Zr2CoCuSn2 [I-42d]
functional: ML-r2SCAN+rVV10
average electron effective mass: 0.96 mₑ

AgTaCl6 (silver tantalum chloride) [R-3]
functional: ML-r2SCAN+rVV10
average electron effective mass: 2.07 mₑ